Predictions of a model fitted to DFT (not simulated directly):

Crystal, Space group, System, Functional, Remark, Result
WSe2, R3m, "H on Se's site, in the growth that favours it most", ML-r²SCAN+rVV10 with HSE06 band edges, further charges may be stable, midgap formation energy 1.77 eV
Sc3GaO6, R-3, Th on Sc's site, ML-r²SCAN with HSE06 band edges, further charges may be stable, (+1/0) CTL above the VBM 5.64 eV
NaAgCdTe2, No. 156, -, ML-r²SCAN+rVV10, -, modulus of elasticity in shear 11.4 GPa
Ga2Cd2C2S, No. 194, -, ML-r2SCAN, -, modulus of elasticity in shear 47.5 GPa
In10Bi20Se9, No. 55, -, ML-r²SCAN+rVV10, without LO-TO splitting, maximum zone-center phonon frequency (no LO-TO splitting) 185 cm-1
β-Al0.5In0.25Ga1.25O3/β-Al1.25Ga0.75O3 on β-Ga2O3(001), -, -, an ML model of a dielectric-dependent hybrid with spin–orbit coupling, this method failed a lab check, Ec(second layer) - Ec(first layer) 0.90 eV
a-Si0.85Ti0.11B0.04O0.909N0.714, -, -, ML-r²SCAN+rVV10, a learned potential made the glass, formation energy per atom (E_form) -2.05 eV atom⁻¹
WSb3C8Sr8H20F24, No. 1, -, ML-r²SCAN+rVV10, -, estimated Eg 1.02 eV